Approximate values from a learned model (not calculations).

formula; space group; method; formation energy with spin-orbit coupling [eV/atom]
K3P4Rb3Ta; Fm-3m; ML-r2SCAN+rVV10; -0.5
CoIr; Amm2; ML-r2SCAN; 0.0